Ge₈As₇Si₈₅ glass; ML-r2SCAN+D3 (remark: a learned potential made the glass); formation energy -0.46 eV/atom
60.3Ta₂O₅-34.7SiO₂-5Sc₂O₃ glass (mol%); ML-DFT (r2SCAN) (remark: a learned potential made the glass); formation energy -2.95 eV/atom
81SiO₂-19Y₂O₃ glass (mol%); ML-DFT (r2SCAN) (remark: a learned potential made the glass); formation energy -3.19 eV/atom
Ti₀.₆₂Si₀.₃₄Ta₀.₀₄O₁.₃₉₅N₀.₄₁₇ glass; ML-DFT (r2SCAN) (remark: a learned potential made the glass); formation energy -2.45 eV/atom
63SiO₂-37MgO glass (mol%); ML-DFT (r2SCAN) (remark: a learned potential made the glass); formation energy -2.92 eV/atom
amorphous Si92Sr8 oxynitride with 35% N; ML-DFT (r2SCAN) (remark: a learned potential made the glass); formation energy -2.20 eV/atom
amorphous Sb83Al12Sc5 oxynitride with 20% N; ML-DFT (r2SCAN) (remark: a learned potential made the glass); formation energy -1.60 eV/atom
Al₀.₇₉Ta₀.₂₁O₁.₂₆₅N₀.₂₉₇ glass; ML-DFT (r2SCAN) (remark: a learned potential made the glass); formation energy -2.67 eV/atom
amorphous Ge22As21Ga57; ML-r2SCAN+D3 (remark: a learned potential made the glass); formation energy -0.34 eV/atom
Si₀.₄₃Sc₀.₄Ti₀.₁₁Ta₀.₀₆O₁.₄₄₇N₀.₂₅₅ glass; ML-DFT (r2SCAN) (remark: a learned potential made the glass); formation energy -2.92 eV/atom
72.9SiO₂-10.5Y₂O₃-16.6MgO glass (mol%); ML-DFT (r2SCAN) (remark: a learned potential made the glass); formation energy -3.09 eV/atom
55.4Al₂O₃-34.7SiO₂-6.6La₂O₃-3.3Y₂O₃ glass (mol%); ML-DFT (r2SCAN) (remark: a learned potential made the glass); formation energy -3.17 eV/atom
45SiO₂-40MgO-15SrO glass (mol%); ML-DFT (r2SCAN) (remark: a learned potential made the glass); formation energy -3.02 eV/atom
amorphous Si47Ta36Al9Ti8 oxide; ML-DFT (r2SCAN) (remark: a learned potential made the glass); formation energy -2.95 eV/atom
amorphous Si59Sc35Ta6 oxide; ML-DFT (r2SCAN) (remark: a learned potential made the glass); formation energy -3.15 eV/atom
81SiO₂-15SrO-4TiO₂ glass (mol%); ML-DFT (r2SCAN) (remark: a learned potential made the glass); formation energy -2.99 eV/atom
39.6La₂O₃-50.7SiO₂-9.7Y₂O₃ glass (mol%); ML-DFT (r2SCAN) (remark: a learned potential made the glass); formation energy -3.47 eV/atom
amorphous Ti52Sb29La19 oxide; ML-DFT (r2SCAN) (remark: a learned potential made the glass); formation energy -2.75 eV/atom
Se₄₅Ge₁₅S₄₀ glass; ML-r2SCAN+D3 (remark: a learned potential made the glass); formation energy -0.06 eV/atom
50.4Al₂O₃-17.6Y₂O₃-31.9SiO₂ glass (mol%); ML-DFT (r2SCAN) (remark: a learned potential made the glass); formation energy -3.24 eV/atom
Si₀.₆Y₀.₂₁Mg₀.₁₉O₁.₂₆₁N₀.₂₉₆ glass; ML-DFT (r2SCAN) (remark: a learned potential made the glass); formation energy -2.72 eV/atom
amorphous As46Se54; ML-r2SCAN+D3 (remark: a learned potential made the glass); formation energy -0.01 eV/atom
Si₀.₄₄Al₀.₃₆Ta₀.₁Sc₀.₁O₁.₆₆₁N₀.₁₀₆ glass; ML-DFT (r2SCAN) (remark: a learned potential made the glass); formation energy -2.92 eV/atom
86SiO₂-10.4SrO-3.6Al₂O₃ glass (mol%); ML-DFT (r2SCAN) (remark: a learned potential made the glass); formation energy -2.98 eV/atom
amorphous Ta59La22Si19 oxynitride with 13% N; ML-DFT (r2SCAN) (remark: a learned potential made the glass); formation energy -2.86 eV/atom
amorphous Si21Sb10Se69; ML-r2SCAN+D3 (remark: a learned potential made the glass); formation energy -0.30 eV/atom
Sb₃₉S₄₆Se₁₅ glass; ML-r2SCAN+D3 (remark: a learned potential made the glass); formation energy -0.20 eV/atom
Ge₁₈As₁₇Te₂₅Se₄₀ glass; ML-r2SCAN+D3 (remark: a learned potential made the glass); formation energy -0.03 eV/atom
amorphous As60Sc30Ti10 oxynitride with 6% N; ML-DFT (r2SCAN) (remark: a learned potential made the glass); formation energy -2.42 eV/atom
Ge₃₉Te₄₃As₁₈ glass; ML-r2SCAN+D3 (remark: a learned potential made the glass); formation energy 0.07 eV/atom
amorphous Sb84Sr12Ca4 oxide; ML-DFT (r2SCAN) (remark: a learned potential made the glass); formation energy -1.99 eV/atom
Ga₂₇Si₂₇S₃₁Se₁₅ glass; ML-r2SCAN+D3 (remark: a learned potential made the glass); formation energy -0.39 eV/atom